Bi$_8$PtAu$_3$ (C222, orthorhombic)
functional: ML-r²SCAN
bulk modulus B: 65 GPa

AgCO$_2$F$_2$ (C2, monoclinic)
functional: ML-r²SCAN
bulk modulus B: 25.7 GPa

KSOCo (Pbcm, orthorhombic)
functional: ML-r2SCAN+rVV10
bulk modulus B: 34.5 GPa

SrCaSc$_8$O$_{12}$ (P3m1, trigonal)
functional: ML-r2SCAN+rVV10
bulk modulus B: 157 GPa

Pb16FeZr12Sn3O48 (P1)
functional: ML-r²SCAN
bulk modulus B: 108 GPa

Sr$_2$LaSbO$_6$ (R$\bar{3}$, rhombohedral)
functional: ML-r2SCAN+D4
bulk modulus B: 126 GPa

BaSrSF$_2$ (P3m1, trigonal)
functional: ML-r²SCAN
bulk modulus B: 55 GPa

zircon-type dysprosium arsenate
functional: ML-r²SCAN
bulk modulus B: 146 GPa

TaV$_4$Pd$_6$Pt$_{25}$Rh (P2, monoclinic)
functional: ML-PBEsol
bulk modulus B: 268 GPa

CuPtGeS$_2$ (Cmc2$_1$, orthorhombic)
functional: ML-r2SCAN+rVV10
bulk modulus B: 118 GPa

Sr$_8$Al$_3$P (R$\bar{3}$m, rhombohedral)
functional: ML-r2SCAN+rVV10
bulk modulus B: 22.0 GPa

Mn$_3$Co$_{16}$AuS$_3$ (P$\bar{6}$2m, hexagonal)
functional: ML-r²SCAN
bulk modulus B: 145 GPa

Ca$_2$AlSi (P$\bar{3}$m1, trigonal)
functional: ML-r²SCAN
bulk modulus B: 44.3 GPa

Ba$_2$GaTaO$_6$ (P2$_1$/m, monoclinic)
functional: ML-r²SCAN
bulk modulus B: 146 GPa

Mg$_2$Mn(SiO$_4$)$_2$ (P$\bar{1}$, triclinic)
functional: ML-r2SCAN+U
bulk modulus B: 126 GPa

Cu$_2$ZnSnO$_4$ (P2/c, monoclinic)
functional: ML-r²SCAN
bulk modulus B: 141 GPa

CaCrFe$_2$CuSi$_2$Au (Pm, monoclinic)
functional: ML-r²SCAN
bulk modulus B: 102 GPa

V$_2$IrP (P4mm, tetragonal)
functional: ML-r²SCAN
bulk modulus B: 231 GPa

Bi$_2$TeS$_2$ (P$\bar{1}$, triclinic)
functional: ML-r2SCAN+rVV10
bulk modulus B: 24.9 GPa

Mg$_5$IrPd$_4$ (P4/mmm, tetragonal)
functional: ML-r²SCAN
bulk modulus B: 112 GPa

Na$_5$H$_7$S$_4$O$_{18}$ (P$\bar{1}$, triclinic)
functional: ML-r²SCAN
bulk modulus B: 31.3 GPa

AlFe$_2$Ag$_3$SnGe$_3$ (Imma, orthorhombic)
functional: ML-r²SCAN
bulk modulus B: 89 GPa

Ti2SbIn (Fm-3m)
functional: ML-r²SCAN
bulk modulus B: 94 GPa

Sc$_2$FeC$_2$ (Pnma, orthorhombic)
functional: ML-r²SCAN
bulk modulus B: 137 GPa

PtRhO$_4$ (R$\bar{3}$m, rhombohedral)
functional: ML-r²SCAN
bulk modulus B: 111 GPa

Dy(SO$_3$)(SO$_4$) (P2$_1$/c, monoclinic)
functional: ML-r²SCAN
bulk modulus B: 44.9 GPa

Tl$_2$Cs$_2$SnTe$_4$ (Fmm2, orthorhombic)
functional: ML-r²SCAN
bulk modulus B: 13.0 GPa

La$_3$Ir$_2$Ga$_2$ (P6$_3$, hexagonal)
functional: ML-r²SCAN
bulk modulus B: 78 GPa

Ba$_3$CaNi$_6$Te$_2$As$_8$ (Pn$\bar{3}$, cubic)
functional: ML-r²SCAN
bulk modulus B: 70 GPa

ScAg$_2$Sn (P4/mmm, tetragonal)
functional: ML-r²SCAN
bulk modulus B: 89 GPa

Ca$_3$Sr$_2$O$_5$ (R$\bar{3}$m, rhombohedral)
functional: ML-r2SCAN+rVV10
bulk modulus B: 109 GPa

Ca$_{15}$Al$_3$Ga$_5$Fe$_9$Co$_8$ (Pbam, orthorhombic)
functional: ML-r²SCAN
bulk modulus B: 53 GPa